Surrogate-model predictions for possibly hypothetical materials (not first-principles results).

When amorphous Ni51Si31H18 at 2.447 g/cm³ is calculated with ML-r2SCAN+rVV10 (remark: a learned potential made the glass), the Young's modulus is 162 GPa.

When melt-quenched amorphous SiO2–Al2O3–Li2O–B2O3 (59.2 mol% SiO2, 23.2 mol% Al2O3, 9.2 mol% Li2O, 8.5 mol% B2O3) is calculated with ML-r2SCAN+rVV10 (remark: a learned potential made the glass), the Young's modulus is 74 GPa.

We ran ML-r2SCAN+rVV10 on melt-quenched amorphous Bi2O3–TiO2–Al2O3–TeO2 (26.8 mol% Bi2O3, 31 mol% TiO2, 14.1 mol% Al2O3, 28.2 mol% TeO2) (remark: a learned potential made the glass) and found that its Young's modulus is 64 GPa.

When a-Fe51Ti42Cu7 (at.%) is calculated with ML-r2SCAN (remark: a learned potential made the glass; the modulus is about 15% above a fully relaxed glass's), the Young's modulus is 110 GPa.

When amorphous Si47Cr42Ca11 oxynitride with 42% N is calculated with ML-r2SCAN+rVV10 (remark: a learned potential made the glass), the Young's modulus is 120 GPa.

We ran ML-r2SCAN on a-Ta75Ni25 (remark: a learned potential made the glass; the modulus is about 15% above a fully relaxed glass's) and found that its Young's modulus is 142 GPa.

We ran ML-r2SCAN on a-Ni82Y15Fe3 (at.%) (remark: a learned potential made the glass; the modulus is about 15% above a fully relaxed glass's) and found that its Young's modulus is 103 GPa.

We ran ML-r2SCAN+rVV10 on amorphous Ge34Sb5Bi28S33 (remark: a learned potential made the glass) and found that its Young's modulus is 34.5 GPa.